# Predictions of a model fitted to DFT for possibly hypothetical materials (not first-principles results)

compound & symmetry & functional & remark & result \\
\hline
Pm-3m MgPd(111) on P42/mnm GeO2(110) & - & ML-r2SCAN+rVV10 & this method failed a lab check & work of separation per unit area 1.71 J/m² \\
C3H7N11O2 & Cc & ML-r2SCAN+rVV10 & - & effective mass (holes) 11.1 m₀ \\